Crystal & Symmetry & Method & Result \\
\hline
SnTiO4 & P-1 & ML-DFT (r2SCAN) & mean linear thermal expansion at 300 K 5.3 ppm/K \\
ordered Ba0.6Sr0.4Si1.2Ge0.8O5 & Cm & ML-DFT (r2SCAN) & mean linear thermal expansion at 300 K 6.4 ppm/K \\
Ru2Pt & Cmcm & ML-r2SCAN, quasi-harmonic to first order & mean linear thermal expansion at 300 K by r2SCAN 7.5 10⁻⁶/K \\
CaGeGa & Cmcm & ML-r2SCAN+rVV10, quasi-harmonic to first order & mean linear thermal expansion at 300 K by r2SCAN 17.2 10⁻⁶/K \\
Pr2Mn2O7 & Fd-3m & ML-r2SCAN, quasi-harmonic to first order & mean linear thermal expansion at 300 K by r2SCAN 8.6 10⁻⁶/K \\
Fe4AlGa2 & R-3m & ML-r2SCAN, quasi-harmonic to first order & mean linear thermal expansion at 300 K by r2SCAN 14.4 10⁻⁶/K \\
Ca2Pd3CuSb4 & P-4m2 & ML-r2SCAN, quasi-harmonic to first order & mean linear thermal expansion at 300 K by r2SCAN 15.6 10⁻⁶/K \\
Ta5Sb4 & I4/m & ML-r2SCAN, quasi-harmonic to first order & mean linear thermal expansion at 300 K by r2SCAN 8.3 10⁻⁶/K \\
LaMn5Ge2IrPd2 & P-62m & ML-DFT (r2SCAN) & mean linear thermal expansion at 300 K 13.0 ppm/K \\
ZrNbWN5 & P2_1/c & ML-r2SCAN, quasi-harmonic to first order & mean linear thermal expansion at 300 K by r2SCAN 4.4 10⁻⁶/K \\
Li2LaAlS4 & I-42m & ML-r2SCAN+rVV10 & mean linear thermal expansion at 300 K 13.9 ppm/K \\
ScGa2Fe15Ni12 & Fd-3m & ML-r2SCAN, quasi-harmonic to first order & mean linear thermal expansion at 300 K by r2SCAN 11.4 10⁻⁶/K \\